ML-DFT-HSE06 gives the point defect Fe_Si in O2 Si1 (C2221, No. 20) (remark: further charges may be stable) a transition level above valence band (0/-1) of 2.46 eV. ML-DD-RSH-CAM predicts that the point defect Sb_Te in Ag2 Cd1 Se3 Si1 Te1 (Cm, No. 8) (remark: further charges may be stable) has a transition level above valence band (0/-1) of 0.90 eV. ML-r2SCAN+rVV10 with HSE06 band edges predicts that the point defect C_As in As4 Be1 Mg1 Sn2 (I-4, No. 82) (remark: further charges may be stable) has a transition level above valence band (0/-1) of 0.01 eV. ML-r2SCAN+rVV10 with HSE06 band edges gives H vacancy in C7H14Cl2O4 (P-1) (remark: further charges may be stable) a transition level above valence band (0/-1) of 3.49 eV. ML-r2SCAN with HSE06 band edges predicts that the point defect Li_Mg in C4 Mg3 O12 Sr1 (R32, No. 155) (remark: further charges may be stable) has a transition level above valence band (0/-1) of 1.87 eV. ML-r2SCAN+rVV10 with HSE06 band edges predicts that the point defect Sb_Te in Te (R-3, No. 148) (remark: further charges may be stable) has a transition level above valence band (0/-1) of 0.00 eV. ML-r2SCAN with HSE06 band edges predicts that the point defect F_S in Ag2 Hg1 S4 Sn1 (I-4, No. 82) (remark: further charges may be stable) has a transition level above valence band (0/-1) of 1.09 eV. ML-DFT-HSE06 predicts that the point defect La_Th in S2 Th1 (Pnma, No. 62) (remark: further charges may be stable) has a transition level above valence band (0/-1) of 0.06 eV. ML-DFT-HSE06 gives the point defect Cl_O in Al1 O4 Sb1 (I-4, No. 82) (remark: further charges may be stable) a transition level above valence band (0/-1) of 3.97 eV. ML-DFT-HSE06 gives the point defect F_i in F1 O1 Sm1 (P21/c, No. 14) (remark: further charges may be stable; 4f levels left out) a transition level above valence band (0/-1) of 0.98 eV. ML-r2SCAN with HSE06 band edges gives the point defect N_S in Ga4 La1 Na1 S8 (Fddd, No. 70) (remark: further charges may be stable) a transition level above valence band (0/-1) of 0.98 eV. ML-r2SCAN+rVV10 with HSE06 band edges gives the point defect Te_Ga in Bi1 Ga1 Te3 (Cc, No. 9) (remark: further charges may be stable) a transition level above valence band (0/-1) of 0.56 eV. ML-r2SCAN+rVV10 with HSE06 band edges predicts that the point defect N_S in In1 Mn1 S3 Y1 (Cmcm, No. 63) (remark: further charges may be stable) has a transition level above valence band (0/-1) of 0.24 eV. ML-r2SCAN with HSE06 band edges gives the point defect Mg_Tm in Ag1 Se2 Tm1 (P212121, No. 19) (remark: further charges may be stable; 4f levels left out) a transition level above valence band (0/-1) of 0.03 eV. ML-DD-RSH-CAM gives Mg on In's site in Ba3InSe4Br (I4/mcm) (remark: further charges may be stable) a transition level above valence band (0/-1) of 0.80 eV. ML-r2SCAN with HSE06 band edges gives the point defect Fe_Zr in Ca1 O3 Zr1 (Pnma, No. 62) (remark: further charges may be stable) a transition level above valence band (0/-1) of 1.90 eV. ML-r2SCAN+rVV10 with HSE06 band edges gives the point defect V_Te in Hf1 In4 Sb2 Se2 Te4 (C2/m, No. 12) (remark: further charges may be stable) a transition level above valence band (0/-1) of 0.24 eV. ML-r2SCAN with HSE06 band edges predicts that the point defect O_i in Li2 O1 (Pn-3m, No. 224) (remark: further charges may be stable) has a transition level above valence band (0/-1) of 3.28 eV. ML-r2SCAN+rVV10 with HSE06 band edges gives the point defect Ni_Y in Se3 Y2 (Fddd, No. 70) (remark: further charges may be stable) a transition level above valence band (0/-1) of 0.60 eV. ML-r2SCAN with HSE06 band edges gives Ga vacancy in CuMnGaS3 (I-42d) (remark: further charges may be stable) a transition level above valence band (0/-1) of 0.64 eV. ML-DFT-HSE06 predicts that the point defect Sr_Te in O3 Sr1 Te1 (I4/mcm, No. 140) (remark: further charges may be stable) has a transition level above valence band (0/-1) of 1.57 eV. ML-r2SCAN with HSE06 band edges predicts that Mo on Ta's site in ScTaO4 (P2/c) (remark: further charges may be stable) has a transition level above valence band (0/-1) of 4.18 eV. ML-DFT-HSE06 predicts that the point defect Si_Ga in ordered Ga0.5Al0.5Sb (I-42d, No. 122) (remark: further charges may be stable) has a transition level above valence band (0/-1) of 1.33 eV. ML-r2SCAN with HSE06 band edges predicts that the point defect Ti_Al in ordered Ga1.5Al0.5O3 (R-3, No. 148) (remark: further charges may be stable) has a transition level above valence band (0/-1) of 5.31 eV.